Estimates from a network trained on simulations for known or invented materials (not first-principles results):

TiP5 (space group Cmcm, No. 63), P–Ti exchange defect, charge: 0 by ML-r2SCAN+rVV10 → energy to exchange two nearby atoms 2.57 eV
Se-Si-As glass (12 at.% Si and 7 at.% As, balance Se) by ML-HSE06 hybrid DFT (remark: a learned potential made the glass) → predicted gap without tail states 2.39 eV
K2Al2Sb2O7 (space group P-3m1, No. 164), neutral point defect V_O, μ_O at the O-rich limit by ML-r2SCAN+rVV10 → defect formation energy 4.76 eV
NiGa4 (space group I4/mmm, No. 139) by ML-r2SCAN meta-GGA → resistivity at 300 K 14.1 μΩ cm